Surrogate-model predictions

I4/mmm Y2BiO2(101) on P-3m1 MgBe2N2(0001) was studied in estimated r2SCAN+rVV10 (remark: this method failed a lab check: work of separation), where its work of separation equals 0.74 J/m².

Fm-3m TaN(100) on P63/mmc Tc(10-11) was studied in estimated r2SCAN+rVV10, where its work of separation equals 4.23 J/m².

Within estimated r2SCAN+rVV10, P6/mmm YCu5(0001) on Fm-3m SnTe(110) (remark: this method failed a lab check: work of separation) is found to have a work of separation of 1.56 J/m².

Immm Ti3B4(001) on Pa-3 PdSb2(110) was studied in estimated r2SCAN+rVV10, where its work of separation equals 3.05 J/m².

Within estimated r2SCAN+rVV10, hexagonal BaAg5(0001) on top of orthorhombic TlAgTe(001) (remark: this method failed a lab check: work of separation) is found to have a work of separation of 1.2 J/m².

cubic Cu3VS4(100) on top of cubic NaCl(100) was studied in estimated r2SCAN+rVV10, where its work of separation equals 0.56 J/m².

R32 Ni3S2(10-11) on Immm Nb3B4(001) was studied in estimated r2SCAN+rVV10, where its work of separation equals 3.29 J/m².

Within estimated r2SCAN+rVV10, cubic TiNiSn(110) on top of perovskite KMgH3(110) is found to have a work of separation of 1.76 J/m².